A fitted model's guesses for real and hypothetical materials (not calculations)

Within ML-r2SCAN+rVV10 with HSE06 band edges, Pnma PdSi(011) on Fm-3m PbSe(111) (remark: this method failed a lab check) is found to have an electron barrier of -0.15 eV.
Ga9Al7O24 (space group Pm) was studied in ML-DFT (r2SCAN), where its shear modulus equals 89 GPa.
Within ML-r2SCANh, Sb2TeS2 (space group C2/m) is found to have a static permittivity of 64.5.
non-crystalline GaAlOxNy (Ga:Al = 96:4, O:N = 64:36) was studied in ML-DFT (r2SCAN) (remark: a learned potential made the glass), where its formation energy equals -1.69 eV/atom.